Surrogate-model predictions:

[an ML model of a dielectric-dependent hybrid + SOC] β-Al0.25In0.5Ga1.25O3/β-Ga0.5Al1.5O3 interface on a (−201) β-Al0.5In0.25Ga1.25O3 substrate (remark: this method failed a lab check): valence band discontinuity ΔEv (positive if higher in β-Al0.25In0.5Ga1.25O3) = 0.7 eV
[an ML model of a dielectric-dependent hybrid + SOC] SrZr0.75Hf0.25O3/PbHfO3 on BaSnO3(001) (remark: this method failed a lab check): valence band discontinuity ΔEv (positive if higher in SrZr0.75Hf0.25O3) = -1.2 eV
[an ML model of a dielectric-dependent hybrid + SOC] barium titanate/Ba0.5Sr0.5Sn0.5Ti0.5O3 interface on a (001) KNbO3 substrate (remark: this method failed a lab check): valence band discontinuity ΔEv (positive if higher in BaTiO3) = 0.5 eV
[an ML model of a dielectric-dependent hybrid + SOC] lead titanate/lead metastannate interface on a (001) Ba0.5Sr0.5TiO3 substrate (remark: this method failed a lab check): valence band discontinuity ΔEv (positive if higher in PbTiO3) = 0.6 eV
[an ML model of a dielectric-dependent hybrid + SOC] lead titanate/Ba0.5Sr0.5Zr0.5Sn0.5O3 interface on a (001) SrTiO3 substrate (remark: this method failed a lab check): valence band discontinuity ΔEv (positive if higher in PbTiO3) = 1.7 eV
[an ML model of a dielectric-dependent hybrid + SOC] β-Al0.75In0.5Ga0.75O3/β-AlGaO3 interface on a (001) β-Al0.5Ga1.5O3 substrate (remark: this method failed a lab check): valence band discontinuity ΔEv (positive if higher in β-Al0.75In0.5Ga0.75O3) = 0.3 eV
[an ML model of a dielectric-dependent hybrid + SOC] β-Al1.5In0.25Ga0.25O3/β-AlGa0.5In0.5O3 interface on a (001) β-Al0.25Ga1.75O3 substrate (remark: this method failed a lab check): valence band discontinuity ΔEv (positive if higher in β-Al1.5In0.25Ga0.25O3) = -0.4 eV
[an ML model of a dielectric-dependent hybrid + SOC] Pb0.5Sr0.5SnO3/lanthanum scandate interface on a (001) SrHf0.75Ti0.25O3 substrate (remark: this method failed a lab check): valence band discontinuity ΔEv (positive if higher in Sr0.5Pb0.5SnO3) = 0.5 eV
[an ML model of a dielectric-dependent hybrid + SOC] β-Al0.5In0.25Ga1.25O3/β-AlGa0.75In0.25O3 interface on a (010) β-AlGaO3 substrate (remark: this method failed a lab check): valence band discontinuity ΔEv (positive if higher in β-Al0.5In0.25Ga1.25O3) = 0.2 eV
[an ML model of a dielectric-dependent hybrid + SOC] β-AlGa0.5In0.5O3/β-Ga1.75In0.25O3 interface on a (−201) β-Al1.25In0.25Ga0.5O3 substrate (remark: this method failed a lab check): valence band discontinuity ΔEv (positive if higher in β-AlIn0.5Ga0.5O3) = 0.1 eV
[an ML model of a dielectric-dependent hybrid + SOC] calcium stannate/strontium stannate interface on a (001) K0.5Ag0.5NbO3 substrate (remark: this method failed a lab check): valence band discontinuity ΔEv (positive if higher in CaSnO3) = -0.1 eV
[an ML model of a dielectric-dependent hybrid + SOC] strontium titanate/silver niobate interface on a (001) KTaO3 substrate (remark: this method failed a lab check): valence band discontinuity ΔEv (positive if higher in SrTiO3) = -0.5 eV
[an ML model of a dielectric-dependent hybrid + SOC] silver tantalate/lanthanum lutetium oxide interface on a (001) PbTiO3 substrate (remark: this method failed a lab check): valence band discontinuity ΔEv (positive if higher in AgTaO3) = 0.1 eV
[an ML model of a dielectric-dependent hybrid + SOC] AgNbO3/Ba0.5Ca0.5ZrO3 on Ba0.5Pb0.5HfO3(001) (remark: this method failed a lab check): valence band discontinuity ΔEv (positive if higher in AgNbO3) = 1.2 eV
[an ML model of a dielectric-dependent hybrid + SOC] β-Al0.25In0.25Ga1.5O3/β-Ga0.75Al1.25O3 interface on a (010) β-Al1.25Ga0.75O3 substrate (remark: this method failed a lab check): valence band discontinuity ΔEv (positive if higher in β-Al0.25In0.25Ga1.5O3) = 0.1 eV
[an ML model of a dielectric-dependent hybrid + SOC] LaInO3/Ba0.5Sr0.5GeO3 on SrTiO3(001) (remark: this method failed a lab check): valence band discontinuity ΔEv (positive if higher in LaInO3) = 0.0 eV